{"compound": "ZnS1−xTex (x = 0.5625)/In0.8125Ga0.1875As0.375P0.625 grown on InP(110)", "method": "ML-HSE06+SOC", "remark": "this method failed a lab check", "VBO (ZnS0.4375Te0.5625 relative to In0.8125Ga0.1875As0.375P0.625) [eV]": -0.1}
{"compound": "GaAs/ZnxMg1−xS (x = 0.875) grown on GaP(001)", "method": "ML-HSE06+SOC", "remark": "this method failed a lab check", "VBO (GaAs relative to Zn0.875Mg0.125S) [eV]": 1.9}
{"compound": "InxGa1−xAs (x = 0.375)/In0.4375Al0.4375Ga0.125P grown on GaAs(001)", "method": "ML-HSE06+SOC", "remark": "this method failed a lab check", "VBO (In0.375Ga0.625As relative to In0.4375Al0.4375Ga0.125P) [eV]": 0.9}
{"compound": "InxGa1−xAs (x = 0.125)/Al0.625Ga0.375As0.25Sb0.75 grown on Ge(110)", "method": "ML-HSE06+SOC", "remark": "this method failed a lab check", "VBO (In0.125Ga0.875As relative to Al0.625Ga0.375As0.25Sb0.75) [eV]": -0.6}
{"compound": "InxGa1−xP (x = 0.875)/Hg0.4375Cd0.4375Mg0.125S0.6875Se0.125Te0.1875 grown on InP(001)", "method": "ML-HSE06+SOC", "remark": "this method failed a lab check", "VBO (In0.875Ga0.125P relative to Hg0.4375Cd0.4375Mg0.125S0.6875Se0.125Te0.1875) [eV]": 0.1}
{"compound": "In0.125Ga0.875As0.1875Sb0.8125/AlAs1−xSbx (x = 0.5625) grown on In0.625Al0.375As(001)", "method": "ML-HSE06+SOC", "remark": "this method failed a lab check", "VBO (In0.125Ga0.875As0.1875Sb0.8125 relative to AlAs0.4375Sb0.5625) [eV]": 0.7}
{"compound": "GaSb/In0.25Al0.1875Ga0.5625Sb grown on In0.75Al0.25As(001)", "method": "ML-HSE06+SOC", "remark": "this method failed a lab check", "VBO (GaSb relative to In0.25Al0.1875Ga0.5625Sb) [eV]": 0.0}
{"compound": "InAs/InAs0.5Sb0.5 on GaSb(001)", "method": "ML-HSE06+SOC", "remark": "this method failed a lab check", "VBO (InAs relative to InAs0.5Sb0.5) [eV]": -0.5}
{"compound": "In0.75Al0.25As0.8125P0.1875/InxGa1−xAs (x = 0.6875) grown on AlP0.3125Sb0.6875(110)", "method": "ML-HSE06+SOC", "remark": "this method failed a lab check", "VBO (In0.75Al0.25As0.8125P0.1875 relative to In0.6875Ga0.3125As) [eV]": -0.2}
{"compound": "Al0.6875Ga0.3125As0.5P0.5/Al0.625Ga0.375As on GaAs(001)", "method": "ML-HSE06+SOC", "remark": "this method failed a lab check", "VBO (Al0.6875Ga0.3125As0.5P0.5 relative to Al0.625Ga0.375As) [eV]": -0.2}
{"compound": "Al0.0625Ga0.9375As0.4375Sb0.5625/In0.9375Ga0.0625As0.5625P0.4375 grown on GaAs(001)", "method": "ML-HSE06+SOC", "remark": "this method failed a lab check", "VBO (Al0.0625Ga0.9375As0.4375Sb0.5625 relative to In0.9375Ga0.0625As0.5625P0.4375) [eV]": 0.6}
{"compound": "Si0.65625Ge0.21875Sn0.125/In0.25Al0.75P on Ge(110)", "method": "ML-HSE06+SOC", "remark": "this method failed a lab check", "VBO (Si0.65625Ge0.21875Sn0.125 relative to In0.25Al0.75P) [eV]": 1.1}